ML estimates for real and hypothetical materials.

Within ML-r²SCAN+rVV10, sodium peroxide (10-10) (P-62m)/barium titanate (100) (P4mm), coincidence cell 2 (remark: this method failed a lab check) is found to have a work of separation of 1.77 J/m².
KYS2 (0001) (R-3m)/silicon carbide (100) (F-43m), coincidence cell 2 was studied in ML-r²SCAN+rVV10 (remark: this method failed a lab check), where its work of separation equals 0.52 J/m².
Within ML-r²SCAN+rVV10, I4/mcm TlInSe2(100) on Cmc21 Cs2Se3(110) (remark: this method failed a lab check) is found to have a work of separation of 0.27 J/m².
zirconium disulfide (0001) (P-3m1)/gold(III) oxide (010) (Fdd2) was studied in ML-r²SCAN+rVV10 (remark: this method failed a lab check), where its work of separation equals 0.97 J/m².
yttrium disilicide (10-10) (P6/mmm)/Ti4O5 (101) (I4/m) was studied in ML-r²SCAN+rVV10 (remark: this method failed a lab check), where its work of separation equals 3.20 J/m².
Within ML-r²SCAN+rVV10, barium metasilicate (001) (P212121)/Ba3P2O8 (01-15) (R-3m) (remark: this method failed a lab check) is found to have a work of separation of 0.85 J/m².
CaTi2O4 (001) (Cmcm)/magnesium telluride (11-20) (P63mc) was studied in ML-r²SCAN+rVV10 (remark: this method failed a lab check), where its work of separation equals 0.94 J/m².
Within ML-r²SCAN+rVV10, MnGa (001) (P4/mmm)/Ti3O (0001) (P-31c) (remark: this method failed a lab check) is found to have a work of separation of 4.38 J/m².
Within ML-r²SCAN+rVV10, Fddd RuAl2(111) on F-43m GaSb(100), fit 2 (remark: this method failed a lab check) is found to have a work of separation of 1.88 J/m².
rubidium bromide (100) (Fm-3m)/cadmium cyanamide (11-20) (R-3m) was studied in ML-r²SCAN+rVV10 (remark: this method failed a lab check), where its work of separation equals 0.36 J/m².
praseodymium oxychloride (001) (P4/nmm)/lanthanum tantalate (100) (P21/c) was studied in ML-r²SCAN+rVV10 (remark: this method failed a lab check), where its work of separation equals 0.55 J/m².
Within ML-r²SCAN+rVV10, Pm-3m Cu3Au(110) on C2/m Ga2O3(100), fit 2 (remark: this method failed a lab check) is found to have a work of separation of 1.03 J/m².
Within ML-r²SCAN+rVV10, Fd-3m MgCu2(111) on Fm-3m Ag(111), fit 3 (remark: this method failed a lab check) is found to have a work of separation of 2.54 J/m².
iridium (111) (Fm-3m)/Zr2Ni (211) (I4/mcm) was studied in ML-r²SCAN+rVV10 (remark: this method failed a lab check), where its work of separation equals 5.61 J/m².
Within ML-r²SCAN+rVV10, Ca4As2O (001) (I4/mmm)/aluminum phosphide (100) (F-43m) (remark: this method failed a lab check) is found to have a work of separation of 1.26 J/m².
Within ML-r²SCAN+rVV10, praseodymium dihydride (111) (Fm-3m)/SiC2N4 (111) (Pn-3m) (remark: this method failed a lab check) is found to have a work of separation of 1.32 J/m².
Sr3Sn2O7 (100) (Cmcm)/barium stannate (100) (Pm-3m), coincidence cell 2 was studied in ML-r²SCAN+rVV10 (remark: this method failed a lab check), where its work of separation equals 2.81 J/m².
Within ML-r²SCAN+rVV10, lithium (110) (Im-3m)/ruthenium (10-11) (P63/mmc) (remark: this method failed a lab check) is found to have a work of separation of 2.68 J/m².
C2/c SnNb2O6(100) on P42/mnm TiO2(101) was studied in ML-r²SCAN+rVV10 (remark: this method failed a lab check), where its work of separation equals 0.58 J/m².
Hf3Ge2 (100) (P4/mbm)/copper vanadium selenide (100) (P-43m) was studied in ML-r²SCAN+rVV10 (remark: this method failed a lab check), where its work of separation equals 2.11 J/m².
neodymium(III) sulfide (101) (Pnma)/aluminum arsenide (100) (F-43m) was studied in ML-r²SCAN+rVV10 (remark: this method failed a lab check), where its work of separation equals 1.03 J/m².
Within ML-r²SCAN+rVV10, molybdenum (111) (Im-3m)/cadmium sulfide (11-20) (P63mc) (remark: this method failed a lab check) is found to have a work of separation of 2.15 J/m².
Within ML-r²SCAN+rVV10, diyttrium carbide (0001) (R-3m)/FeNi3 (111) (Pm-3m) (remark: this method failed a lab check) is found to have a work of separation of 3.38 J/m².
molybdenum dioxide (100) (P42/mnm)/magnesium titanate (0001) (R-3) was studied in ML-r²SCAN+rVV10 (remark: this method failed a lab check), where its work of separation equals 0.43 J/m².
yttrium chromite (001) (Pnma)/silicon (110) (Fd-3m) was studied in ML-r²SCAN+rVV10 (remark: this method failed a lab check), where its work of separation equals 2.24 J/m².
Within ML-r²SCAN+rVV10, neodymium oxyselenide (0001) (P-3m1)/beryllium oxide (0001)A (P63mc) (remark: this method failed a lab check) is found to have a work of separation of 1.98 J/m².
Within ML-r²SCAN+rVV10, terbium arsenide (100) (Fm-3m)/cadmium selenide (10-10) (P63mc) (remark: this method failed a lab check) is found to have a work of separation of 0.66 J/m².
Within ML-r²SCAN+rVV10, zinc aluminate (100) (Fd-3m)/GST124 (0001) (R-3m) (remark: this method failed a lab check) is found to have a work of separation of 0.57 J/m².
Within ML-r²SCAN+rVV10, sodium hydride (100) (Fm-3m)/lanthanum oxide (0001) (P-3m1) (remark: this method failed a lab check) is found to have a work of separation of 0.54 J/m².
gold (110) (Fm-3m)/PtSn (10-11) (P63/mmc), coincidence cell 2 was studied in ML-r²SCAN+rVV10 (remark: this method failed a lab check), where its work of separation equals 2.51 J/m².
Within ML-r²SCAN+rVV10, thorium(IV) nitride (0001) (R-3m)/yttrium disilicide (10-11) (P6/mmm) (remark: this method failed a lab check) is found to have a work of separation of 1.43 J/m².
Within ML-r²SCAN+rVV10, I41/amd YPO4(110) on P63/m Si3N4(10-10) (remark: this method failed a lab check) is found to have a work of separation of 1.63 J/m².